Properties predicted by machine learning (not first-principles results).

We ran ML-HSE06 with spin-orbit coupling where it matters, averaged at 300 K, over all directions on Sr3CaLaY3Ag4S12 (C2/m) and found that its average effective mass of holes with the HSE06 hybrid functional is 0.82 mₑ. When C17H18O2 (Pnnm) is calculated with ML-r2SCAN+rVV10, the hole effective mass mh* is 7.8 mₑ. We ran ML-r2SCAN+rVV10 on Ca6As2PI3 (P63) and found that its hole effective mass mh* is 2.12 mₑ. We ran ML-r²SCAN on RbNaZrF6 (P-31c) and found that its hole effective mass mh* is 34 mₑ.